According to ML-DFT (r2SCAN), intermetallic MnPd6Ag5(151) surface in Cmmm has a work function of 4.64 eV.

At the ML-DFT-PBEsol level, the (111) face of titanium vanadium nitride (Ti2V2N3) in C2/m shows a work function of 3.44 eV.

At the ML-DFT (r2SCAN) level, the (10-10) face of scandium tantalum gold nitride (ScTaAuN) in P63mc shows a work function of 3.74 eV.

According to ML-DFT (r2SCAN), the (100) face of nickel magnesium antimonide (NiMgSb) in F-43m has a work function of 4.06 eV.